{"formula": "Si₃N", "sg": "No. 115", "xc": "ML-r2SCAN", "α_V/3 at 300 K [ppm/°C]": 4}
{"formula": "AgPd₂W", "sg": "No. 194", "xc": "ML-r2SCAN, quasi-harmonic to first order", "r2SCAN-calculated average linear thermal expansivity at T = 300 K [ppm/°C]": 12}
{"formula": "IrRh₂", "sg": "No. 225", "xc": "ML-r2SCAN", "α_V/3 at 300 K [ppm/°C]": 8}
{"formula": "ZnCu₂Fe", "sg": "No. 123", "xc": "ML-r2SCAN, quasi-harmonic to first order", "r2SCAN-calculated average linear thermal expansivity at T = 300 K [ppm/°C]": 15}
{"formula": "Fe₂Ra₃O₆", "sg": "No. 143", "xc": "ML-r2SCAN", "α_V/3 at 300 K [ppm/°C]": 13}
{"formula": "O₂FeGa", "sg": "No. 225", "xc": "ML-r2SCAN, quasi-harmonic to first order", "r2SCAN-calculated average linear thermal expansivity at T = 300 K [ppm/°C]": 11}
{"formula": "Sc₄Y₁₃As₈P₆", "sg": "No. 146", "xc": "ML-r2SCAN+rVV10, quasi-harmonic to first order", "r2SCAN-calculated average linear thermal expansivity at T = 300 K [ppm/°C]": 10}
{"formula": "Bi₈Ga₇TaLa₃₂N₈", "sg": "No. 160", "xc": "ML-r2SCAN, quasi-harmonic to first order", "r2SCAN-calculated average linear thermal expansivity at T = 300 K [ppm/°C]": 10}
{"formula": "La2O3", "sg": "Ia-3", "xc": "ML-r2SCAN+U", "α_V/3 at 300 K [ppm/°C]": 8}
{"formula": "CrFeCo4Si2", "sg": "P4/mmm", "xc": "ML-r2SCAN", "α_V/3 at 300 K [ppm/°C]": 8}
{"formula": "B2O3", "sg": "R-3c", "xc": "ML-r2SCAN", "α_V/3 at 300 K [ppm/°C]": 8}
{"formula": "C₁₆H₁₆Cl₂O₂Sn", "sg": "No. 9", "xc": "ML-r2SCAN", "α_V/3 at 300 K [ppm/°C]": 23}
{"formula": "copper monotelluride", "sg": "No. 225", "xc": "ML-r2SCAN, quasi-harmonic to first order", "r2SCAN-calculated average linear thermal expansivity at T = 300 K [ppm/°C]": 20}
{"formula": "CdMgTeSe", "sg": "No. 160", "xc": "ML-r2SCAN, quasi-harmonic to first order", "r2SCAN-calculated average linear thermal expansivity at T = 300 K [ppm/°C]": 5}
{"formula": "Al₂AsP", "sg": "No. 115", "xc": "ML-r2SCAN, quasi-harmonic to first order", "r2SCAN-calculated average linear thermal expansivity at T = 300 K [ppm/°C]": 4}
{"formula": "Ga3Cu", "sg": "Pm", "xc": "ML-r2SCAN", "α_V/3 at 300 K [ppm/°C]": 20}
{"formula": "CuGeSnRh₃", "sg": "No. 8", "xc": "ML-r2SCAN", "α_V/3 at 300 K [ppm/°C]": 11}
{"formula": "Co₂Zn₁₂Hf", "sg": "No. 156", "xc": "ML-r2SCAN", "α_V/3 at 300 K [ppm/°C]": 17}
{"formula": "CaSr₂TeO₆", "sg": "No. 225", "xc": "ML-r2SCAN", "α_V/3 at 300 K [ppm/°C]": 10}
{"formula": "Au₂PtCdYCa", "sg": "No. 62", "xc": "ML-r2SCAN, quasi-harmonic to first order", "r2SCAN-calculated average linear thermal expansivity at T = 300 K [ppm/°C]": 14}
{"formula": "EuCo", "sg": "No. 51", "xc": "ML-r2SCAN", "α_V/3 at 300 K [ppm/°C]": 15}
{"formula": "TiAl₃N₄", "sg": "No. 221", "xc": "ML-r2SCAN", "α_V/3 at 300 K [ppm/°C]": 7}
{"formula": "Co₇Ni", "sg": "No. 129", "xc": "ML-r2SCAN, quasi-harmonic to first order", "r2SCAN-calculated average linear thermal expansivity at T = 300 K [ppm/°C]": 10}
{"formula": "V₃BiBa₂O₁₁", "sg": "No. 14", "xc": "ML-r2SCAN, quasi-harmonic to first order", "r2SCAN-calculated average linear thermal expansivity at T = 300 K [ppm/°C]": 10}
{"formula": "barium digermanide", "sg": "No. 63", "xc": "ML-r2SCAN", "α_V/3 at 300 K [ppm/°C]": 19}
{"formula": "RhB₂", "sg": "No. 59", "xc": "ML-r2SCAN", "α_V/3 at 300 K [ppm/°C]": 6}
{"formula": "Sc2ZrAl3", "sg": "Imma", "xc": "ML-r2SCAN, quasi-harmonic to first order", "r2SCAN-calculated average linear thermal expansivity at T = 300 K [ppm/°C]": 10}
{"formula": "ZnYLiAs₂", "sg": "No. 156", "xc": "ML-r2SCAN", "α_V/3 at 300 K [ppm/°C]": 14}
{"formula": "Zr₄As₅", "sg": "No. 194", "xc": "ML-r2SCAN, quasi-harmonic to first order", "r2SCAN-calculated average linear thermal expansivity at T = 300 K [ppm/°C]": 10}
{"formula": "TlHf₃C₂", "sg": "No. 194", "xc": "ML-r2SCAN, quasi-harmonic to first order", "r2SCAN-calculated average linear thermal expansivity at T = 300 K [ppm/°C]": 7}
{"formula": "Pd₂IrV", "sg": "No. 25", "xc": "ML-r2SCAN", "α_V/3 at 300 K [ppm/°C]": 10}
{"formula": "Al₂Mn", "sg": "No. 141", "xc": "ML-r2SCAN", "α_V/3 at 300 K [ppm/°C]": 15}